Output of a DFT surrogate for materials that may not exist.

Calculations on GaSb(BO₃)₂ [No. 5] with ML-HSE yield an estimated energy band gap of 5.37 eV.

With ML-r2SCAN with HSE06 band edges, we obtain for the ZnO (101̄0)–Ti₂N interface (remark: this method failed a lab check) a φ_Bn of -0.11 eV.

Calculations on InSiTe [No. 166] with ML-r²SCAN yield an electronic dielectric permittivity ε_el (r2SCAN meta-GGA) of 9.5.

With ML-r²SCAN, we obtain for V₁₂Zn₃Si (100) [No. 47] a γ_surf of 2.35 J m-2.

Calculations on the a-Ti₀.₆P₀.₄O₂.₂/WSe₂ monolayer insulator-semiconductor interface with ML-r2SCAN with hybrid band edges (remark: a learned potential made the glass; this method failed a lab check) yield an electron tunneling barrier of -0.17 eV.

Calculations on BaW₂Sn₂ (112) [No. 129] with ML-r²SCAN yield a γ_surf of 0.81 J m-2.

With ML-r2SCAN+rVV10, we obtain for Fr15Zr2Ga3Br12Cl8 [I4/mmm] a hole effective mass m_h* of 1.35 mₑ.

With ML-r²SCAN, we obtain for LaLuO3 [R3c] an estimated energy band gap of 4.77 eV.

With ML-r²SCAN, we obtain for NdScSb₂ [No. 166] an electrical resistivity at 300 K of 22.2 μΩ cm.

Calculations on Sc₅Tl₄ [No. 193] with ML-r2SCAN+rVV10 yield a shear modulus G of 39.2 GPa.

With ML-HSE, we obtain for LaZn₂GaCu₂S₆ [No. 45] an electronic dielectric constant of 6.16.

Calculations on P-6m2 TaN(10-10) on Fm-3m RbI(100) with ML-r2SCAN+rVV10 with HSE06 band edges (remark: this method failed a lab check) yield a φ_Bn of 3.63 eV.